{"formula": "MgAs₂O₅", "sg": "P1̄", "case": "(101) face, from the bulk band edges", "xc": "ML-r2SCAN", "VBM depth below vacuum [eV]": 7.0}
{"formula": "Si₅Rh₂Ga₃", "sg": "Cmcm", "case": "Ga–Rh antisite pair, charge: 0", "xc": "ML-r2SCAN", "defect formation energy E_form of a closely spaced antisite pair [eV]": 1.4}
{"formula": "Zn₁₀CoCuHg₂Pd₈", "sg": "C2/m", "xc": "ML-r2SCAN", "enthalpy of formation [eV/atom]": -0.3}
{"formula": "Li₄PbCrO₆", "sg": "C2", "case": "(101̄) face", "xc": "ML-r2SCAN", "VBM depth below vacuum [eV]": 5.0}
{"formula": "BL TaI₂", "xc": "ML-r²SCAN+rVV10", "remark": "this method failed a lab check", "work of separation [J/m2]": 0.26}
{"formula": "Sc₁₀Zn₂In₈Ni", "sg": "Pm", "case": "neutral vacant Zn site (Va(Zn)), Zn-rich conditions", "xc": "ML-r2SCAN", "defect formation enthalpy ΔHf [eV]": 1.2}
{"formula": "CsKZrSe₃", "sg": "P2₁/m", "case": "Ba dopant on a K site (Ba(K)), at the allowed chemical potentials that minimize its formation energy", "xc": "ML-r²SCAN+rVV10 with HSE06 band edges", "remark": "further charges may be stable", "ΔHf (EF = E_VBM + Eg/2) [eV]": -0.4}
{"formula": "1L ZrSe₂ on a Fe (100) electrode", "xc": "ML-r²SCAN+rVV10 with HSE06 band edges", "remark": "this method failed a lab check", "barrier height ΦBn [eV]": 0.3}
{"formula": "melt-quenched amorphous N₀.₅₄Si₀.₄₆ (mass density 2.854 g cm⁻³)", "xc": "ML-r2SCAN", "remark": "a learned potential made the glass", "static dielectric constant ε0": 9}
{"formula": "Ag (111)/NaF (001) interface", "xc": "ML-r²SCAN+rVV10 with HSE06 band edges", "barrier height ΦBn [eV]": 4.2}
{"formula": "PbZrO3", "sg": "Pbam", "case": "Al on Zr's site", "xc": "an ML model of the study of a defect (r²SCAN, against HSE06's band edges)", "remark": "further charges may be stable", "defect formation energy at mid-gap under the most favorable growth conditions [eV]": 0.3}
{"formula": "melt-quenched amorphous Al₀.₅₆La₀.₃₁Zr₀.₀₉Y₀.₀₄OxNy (N/(N+O) = 0.23)", "xc": "ML-r²SCAN with HSE06's shift", "remark": "a learned potential made the glass; this method failed a lab check", "estimated Tauc-plot optical bandgap [eV]": 4.1}
{"formula": "NaSr₂ReN₄", "sg": "P2₁/m", "xc": "ML-r2SCAN", "static εr": 11}
{"formula": "LiCu₃Ni₂P₂Se₈", "sg": "P23", "xc": "ML-HSE06", "estimated band-gap energy [eV]": 1.6}
{"formula": "melt-quenched amorphous Ge₄₅In₁₅Se₄₀", "xc": "ML-r²SCAN+rVV10", "remark": "a learned potential made the glass", "Young's modulus of elasticity [GPa]": 43}
{"formula": "orthorhombic Cr₃C₂ (001) on an α-Zn₂SiO₄ (112̄0) substrate", "xc": "ML-r²SCAN+rVV10", "remark": "this method failed a lab check", "work of separation [J/m2]": 2.2}